Machine-learning estimates.

non-crystalline Si$_{0.88}$Al$_{0.12}$O$_{1.411}$N$_{0.353}$ was studied in ML-r²SCAN (remark: a learned potential made the glass), where its static dielectric constant equals 4.99. Within ML-r²SCAN, amorphous Sn55Ga28Si17 oxide (remark: a learned potential made the glass) is found to have a static dielectric constant of 11.9. Within ML-r²SCAN, non-crystalline Ge$_{40}$Si$_{16}$Te$_{26}$S$_{18}$ (at.%) (remark: a learned potential made the glass) is found to have a static dielectric constant of 17.6. Within ML-r²SCAN, non-crystalline Si$_{0.85}$Y$_{0.15}$O$_{0.444}$N$_{0.988}$ (remark: a learned potential made the glass) is found to have a static dielectric constant of 9.5.